Output of a DFT surrogate for possibly hypothetical materials (not calculations).

According to ML-r2SCAN+rVV10 with HSE06 band edges, monolayer GaS on ZrSiTe (remark: this method failed a lab check) has an n-type Schottky barrier of 1.33 eV.
According to ML-r2SCAN+U, RhBO₃ (space group P6₃22) has a heat of formation of -1.74 eV atom⁻¹.
According to ML-r2SCAN+rVV10, SnS monolayer contacted by TiSe₂ has an unrelaxed separation energy per unit area of 0.35 J/m^2.
At the ML-r²SCAN level, Mg₂₇Mn₂CdS₃₁ (space group F-43m) shows a G of 20.8 GPa.
According to ML-r²SCAN, the (112) ScRhGa₄ surface (space group P4/mmm) has a surface energy σ of 1.16 J/m^2.
According to ML-r2SCAN+rVV10 with HSE06 band edges, orthorhombic InVO₄(011)/rhombohedral Sb₂Te₃(0001) has a band offset VBM(film) − VBM(substrate) of -3.58 eV.
According to ML-r²SCAN, the (010) ZnGaON surface (space group P1) has a surface energy σ of 1.38 J/m^2.
According to ML-HSE06+SOC, an In₀.₆₂₅Al₀.₃₇₅As₀.₅₆₂₅P₀.₄₃₇₅/In₀.₇₅Ga₀.₂₅As₀.₃₇₅P₀.₆₂₅ heterostructure, (001) orientation, at the in-plane lattice constant of In₀.₆₂₅Al₀.₃₇₅As (remark: this method failed a lab check) has a band offset CBM(second layer) − CBM(first layer) of -0.36 eV.